{"formula": "Y2MgGa3Sn4", "sg": "P-4m2", "xc": "ML-r2SCAN", "elastic constant (C13) [GPa]": 47}
{"formula": "Hf₄ZnInC₂", "sg": "#187", "xc": "ML-r2SCAN", "elastic constant (C13) [GPa]": 61}
{"formula": "BaMg₂AuSi", "sg": "#107", "xc": "ML-r2SCAN", "elastic constant (C13) [GPa]": 40}
{"formula": "CaYNb₂O₆", "sg": "#7", "xc": "ML-r2SCAN+U", "elastic constant (C13) [GPa]": 125}
{"formula": "Ta₂As₂S₇", "sg": "#44", "xc": "ML-r2SCAN+rVV10", "elastic constant (C13) [GPa]": 10}
{"formula": "ordered PrMg₁.₅Zn₁.₅P₃", "sg": "#194", "xc": "ML-r2SCAN", "elastic constant (C13) [GPa]": 36}
{"formula": "Al3Ni5W6", "sg": "P4/mbm", "xc": "ML-r2SCAN", "elastic constant (C13) [GPa]": 165}
{"formula": "MgTi₂Zr₂La₂Al", "sg": "#115", "xc": "ML-r2SCAN", "elastic constant (C13) [GPa]": 45}
{"formula": "Ti₂CrSi₂", "sg": "#194", "xc": "ML-r2SCAN", "elastic constant (C13) [GPa]": 61}
{"formula": "YMgIr", "sg": "#62", "xc": "ML-r2SCAN", "elastic constant (C13) [GPa]": 78}
{"formula": "LaHfCu", "sg": "#51", "xc": "ML-r2SCAN", "elastic constant (C13) [GPa]": 48}
{"formula": "MgGa10CuSi4", "sg": "P-3", "xc": "ML-r2SCAN", "elastic constant (C13) [GPa]": 49}
{"formula": "La₅YSc₂₄Ni₁₀Pb₂", "sg": "#10", "xc": "ML-r2SCAN", "elastic constant (C13) [GPa]": 44}
{"formula": "Ti₁₂ZnGa₃Ni₆Ag₂", "sg": "#123", "xc": "ML-r2SCAN", "elastic constant (C13) [GPa]": 121}
{"formula": "Mg₂BeZnSe₄", "sg": "#82", "xc": "ML-r2SCAN+rVV10", "elastic constant (C13) [GPa]": 49}
{"formula": "Ca₂YRuO₆", "sg": "#7", "xc": "ML-r2SCAN", "elastic constant (C13) [GPa]": 90}
{"formula": "La3Dy7Mo7Cl7O35", "sg": "C2/m", "xc": "ML-r2SCAN", "elastic constant (C13) [GPa]": 64}
{"formula": "CsSiTe₂", "sg": "#1", "xc": "ML-r2SCAN+rVV10", "elastic constant (C13) [GPa]": 7}
{"formula": "Pr₃Ge₂S₈Br", "sg": "#2", "xc": "ML-r2SCAN", "elastic constant (C13) [GPa]": 33}
{"formula": "Sc₃GaAl₂", "sg": "#123", "xc": "ML-r2SCAN", "elastic constant (C13) [GPa]": 73}
{"formula": "Ti2GaSi6", "sg": "C222", "xc": "ML-r2SCAN", "elastic constant (C13) [GPa]": 49}
{"formula": "HfCuAg", "sg": "I4mm", "xc": "ML-r2SCAN", "elastic constant (C13) [GPa]": 114}
{"formula": "Ca₄RuN₄", "sg": "#2", "xc": "ML-r2SCAN", "elastic constant (C13) [GPa]": 58}
{"formula": "La₂Si", "sg": "#123", "xc": "ML-r2SCAN", "elastic constant (C13) [GPa]": 31}